Machine-learning estimates:

Calculations on the ThO2 (111)–Pd (111) interface with ML-r2SCAN+rVV10 with HSE06 band edges yield an electron Schottky barrier of 3.15 eV. With ML-r2SCAN+rVV10 with HSE06 band edges, we obtain for the LaScO3 (001)–Al3Sc (111) interface an electron Schottky barrier of 1.80 eV.